Crystal, Space group, Case, Method, Remark, Result
Y10Sn5Pd3Rh2, F-43m, -, ML-r2SCAN+rVV10, -, K 82 GPa
Dy2ZnS4, Pnma, "Ca atom occupying a Dy lattice site, in the growth that favours it most", ML-r2SCAN with HSE06 band edges, further charges may be stable, formation energy E_f of the defect with charge +1 for a Fermi level at the top of the valence band 1.40 eV